Estimates, from a fitted model

Columns: ML-estimated Young's modulus E [gigapascals]; ML-estimated atomic volume Ω [Å³]; ML-estimated highest optical phonon frequency [cm⁻¹]; ML-estimated formation enthalpy [eV per atom]; ML-estimated melting point [K]
La0.43Y2.57TaO7, 209, 13.48, 850, -3.75, 2500
F, 8.9, 15.15, 1100, -0.22, 78
Hf2V2C3N, 420, 10.77, 750, -0.99, 3000
Zr3Sn2TiC2, 205, 16.92, 560, -0.86, 2200
NdAgGe, 122, 21.8, 200, -0.69, 1600
Ho3InC, 162, 22.8, 340, -0.68, 2000
Ti4SiGe3 (P63/mmc), 211, 15.75, 420, -0.71, 1900
Zn2FeN2 (P-1), 160, 11.57, 630, -0.23, 1400
Sn0.07P0.93, 53, 21.5, 520, -0.03, 830
CrCoSe, 131, 14.14, 300, -0.36, 1300
Ta0.46Ag0.54C, 213, 12.24, 1000, 0.04, 2000
Cr3Cs2O13S3, 63, 15.15, 1100, -1.99, 1300
Ti4GeLi4N, 139, 14.09, 620, -0.62, 1400
Ba0.05Be0.95O (P63mc), 288, 7.97, 1000, -3.13, 2200
Hf0.68Ta0.32P2, 231, 16.19, 440, -0.95, 2000
Ti0.87V0.13C, 465, 10.26, 700, -0.91, 3000
Hf0.2Nb0.8B2, 540, 9.10, 830, -0.79, 3300
Fe2.87Ge1.13Ni0.86, 147, 12.17, 300, -0.16, 1300
HfZr4C4N, 425, 12.81, 660, -1.28, 3500
Hf0.33Zr0.67B2, 527, 10.06, 810, -1.09, 3500
TiCu2, 145, 13.34, 270, -0.11, 1300
Cu0.8Si0.2 (Fm-3m), 160, 11.92, 340, -0.08, 1200
Ta0.86Ti0.14C, 530, 10.88, 700, -0.78, 3700
LiSnPO4 (Pnma), 64, 13.13, 1100, -2.28, 1000
EuCr3As4, 116, 18.30, 270, -0.56, 1500
AgFePO4, 87, 11.77, 1100, -1.85, 1200
HfCu2, 138, 14.97, 210, -0.18, 1400
Mg8SiSn3, 82, 24.6, 250, -0.26, 1100
Co0.92Fe0.08, 206, 11.30, 280, -0.02, 1600
W2CS, 283, 13.18, 710, -0.30, 2200
H6C6NO, 14.7, 9.45, 3200, -0.11, 450
SiFe4O4, 148, 11.00, 820, -1.68, 1500